Provenance: each value below was estimated by a machine-learned model emulating the named method, and none was calculated or measured. Some random noise has been added.

Note on a defect pair of niobium at an interstitial site and nickel at an interstitial site in zircon-type hafnium orthosilicate: complex binding energy (> 0 is attractive) for neutral defects with ML-predicted DFT-HSE06 is 1.0 eV.
System: a pair made of Ru substituting for Ga and Cd substituting for In in CuAu-type InGaAs2 (atomically ordered alloy); functional: ML-predicted DFT-HSE06; binding energy of the complex (neutral pair from neutral constituents, positive if bound): 0.71 eV.
For Ag on Zn's site next to C on Zn's site in wurtzite ZnO (P63mc), the ML-predicted DFT-HSE06 pair binding energy (neutral defects, energy cost of separating the pair) is 3.12 eV.
With the ML-predicted DFT-HSE06 functional, the pairing energy for neutral defects (positive if bound) for the (Te_N + Pt_Si) complex in β-silicon nitride works out to 6.1 eV.
At the ML-predicted DFT-HSE06 level, the binding energy (positive if they attract) (between neutral defects) for V_{C}-Se_{C} in zinc-blende SiC is 3.0 eV.
Turning to interstitial Mo paired with N on the O site in rutile tin dioxide (P42/mnm, #136), the ML-predicted DFT-HSE06 E_b (neutral defects, positive = bound) amounts to 3.4 eV.
Modelling the (P(Zn)–F(i)) defect complex in zinc(II) selenide (ZnSe) with ML-predicted DFT-HSE06, one finds that the pairing energy (positive = bound) for neutral pair from neutral constituents is 2.73 eV.
We report the ML-predicted DFT-HSE06 binding energy of the complex for neutral defects (energy cost of separating the pair) for the cadmium–yttrium complex (Cd_Ti–Y_Sr) in antiferrodistortive strontium titanate as 3.5 eV.
ML-predicted DFT-HSE06 | Sn incorporated on the Zn sublattice adjacent to Ru incorporated on the Zn sublattice in zinc-blende ZnSe (F$\bar{4}$3m) | binding energy (positive if they attract) (between neutral defects) | about 1.1 eV
In the ML-predicted DFT-HSE06 description of the complex formed by an Au dopant on a Zn site and vanadium in an interstitial position in zinc-blende SZn, the complex binding energy for neutral pair from neutral constituents (energy cost of separating the pair) is about 4.1 eV.
ML-predicted DFT-HSE06 | a defect pair of silicon-site chromium and silicon-site strontium in sinoite (disilicon dinitride oxide) | pair binding energy for neutral pair from neutral constituents (energy released on pairing) | about 2.0 eV
In the ML-predicted DFT-HSE06 description of a chlorine interstitial defect paired with substitutional barium on the gallium site (Cl_i–Ba_Ga) in zinc-blende gallium arsenide, the binding energy of the complex for neutral defects (> 0 is attractive) is 1.4 eV.
Note that the ML-predicted DFT-HSE06 pair binding strength (energy by which the neutral pair lies below its separate neutral constituents) for the nearest-neighbour pair of fluorine occupying one Se site and the fluorine-on-Se substitution in 1L MoSe$_2$ is about 1.2 eV.
If you need the pair binding energy (neutral pair from neutral constituents, positive means attraction) for Cu on Al's site next to interstitial Pd in theta-Al2O3 (C2/m), ML-predicted DFT-HSE06 gives 4.8 eV.
When a Scᵢ-Cr_Ga pair in zinc-blende gallium antimonide is treated with ML-predicted DFT-HSE06, the E_b for neutral pair from neutral constituents (isolated defects minus complex) is 1.3 eV.
[ML-predicted DFT-HSE06] The binding energy (positive if they attract) (between neutral defects) for indium substituting for copper next to nitrogen at an interstitial site in Cu2O (Pn-3m, No. 224) is 2.2 eV.
ML-predicted DFT-HSE06 | Au substituting for Ga paired with Y substituting for Ga in zinc blende gallium antimonide | pair binding energy (> 0 is attractive) for neutral defects | 0.52 eV
Turning to Sn on Zn's site next to interstitial Al in zinc-blende ZnSe (F-43m), the ML-predicted DFT-HSE06 Eb for neutral defects (isolated defects minus complex) amounts to 1.13 eV.
